Calculated results with some random noise added

Task: estimate the approximate HSE06 result for substitutional lanthanum on the hafnium sublattice next to lanthanum replacing a hafnium atom in HfO2 (Pca21) (remark: the host may rearrange around La_Hf–La_Hf(+2); the host may rearrange around La_Hf(+1)).
Answer: association energy for La_Hf(+1) + La_Hf(+1) → La_Hf–La_Hf(+2) 0.35 eV